Estimates for ideal, clean interfaces

[ML-predicted r²SCAN+rVV10] PdHg (111)/copper (110) interface: separation work = 2.81 J/m^2
[ML-predicted r²SCAN+rVV10] beryllium telluride (110)/SrAu₂O₄ (110) interface: separation work = 2.19 J/m^2